Machine-learning estimates, not calculations

ML-r2SCAN+rVV10 run on P63/mmc Zn(0001) on Pm-3n Mo3Ga(110) finished: ideal work of separation = 3.98 J m⁻²
ML-r2SCAN+rVV10 run on Pnma HfSi (001) grown on I4/mmm In (110) finished: ideal work of separation = 1.75 J m⁻²